Estimated by a model fitted to DFT

| Formula | Functional | Remark | Work of separation [J/m²] |
|---|---|---|---|
| TaMoN(001)/Dy(101̄0) | surrogate r2SCAN+rVV10 | - | 2.28 |
| Co(0001) on a MgTiO₃(101̄4) (ilmenite structure) substrate | surrogate r2SCAN+rVV10 | this method failed a lab check: a work of adhesion's change between two substrates | 1.21 |
| YGe₃(001)/VN(100) | surrogate r2SCAN+rVV10 | - | 1.44 |
| Mo(110)/Mo₃Ga(111) | surrogate r2SCAN+rVV10 | - | 4.81 |
| La(111) on a MgWO₄(1̄11) (wolframite structure) substrate | surrogate r2SCAN+rVV10 | this method failed a lab check: a work of adhesion's change between two substrates | 1.74 |
| Bi(011̄2)/HfTe₂(0001) | surrogate r2SCAN+rVV10 | - | 0.29 |
| AlB2-type YSi₂(101̄1)/Ti₂O(101̄0) | surrogate r2SCAN+rVV10 | - | 3.31 |
| Co₂B(110)/TiTc(100) | surrogate r2SCAN+rVV10 | - | 4.83 |